Estimates from a network trained on simulations:

When Cu2Ga4Lu2Na2Te11 [P-1, #2] is calculated with ML-r2SCAN meta-GGA, the heat of formation is -0.76 eV atom⁻¹.
When the AlAs–In0.125Al0.625Ga0.25As0.1875Sb0.8125 heterointerface on InP(001) is calculated with ML-HSE06 with spin–orbit coupling (remark: this method failed a lab check), the valence band offset (AlAs relative to In0.125Al0.625Ga0.25As0.1875Sb0.8125) is -0.92 eV.